amorphous SiTaLaON (19.5 at.% Si, 10.7 at.% Ta, 6.6 at.% La, 37.9 at.% O and 25.3 at.% N) / an ML model of a learned potential / density 5.25 g/cm³
amorphous Se-Ga-Ge-Sb (16 at.% Ga, 15 at.% Ge and 11 at.% Sb, balance Se) / an ML model of a learned potential / density 4.69 g/cm³
amorphous Te-Si-Sb (12 at.% Si and 9 at.% Sb, balance Te) / an ML model of a learned potential / density 5.34 g/cm³
amorphous TaSiON (16.4 at.% Ta, 15.1 at.% Si, 63 at.% O and 5.5 at.% N) / an ML model of a learned potential / density 4.78 g/cm³
amorphous silicon magnesium oxide (Mg/(Si+Mg) = 0.49) / an ML model of a learned potential / density 2.60 g/cm³
amorphous silicon aluminum scandium oxide (Al/(Si+Al+Sc) = 0.48, Sc/(Si+Al+Sc) = 0.04) / an ML model of a learned potential / density 2.52 g/cm³
amorphous Ge29Si22Te34Se15 / an ML model of a learned potential / density 4.46 g/cm³
amorphous SiSrON (33.9 at.% Si, 1 at.% Sr, 57.2 at.% O and 7.8 at.% N) / an ML model of a learned potential / density 2.41 g/cm³